compound; functional; remark; estimated Tauc bandgap E_g [eV]
melt-quenched amorphous Te60Se29Ti11; ML-r2SCAN with HSE06's shift; "a learned potential made the glass; this method failed a lab check"; 0.71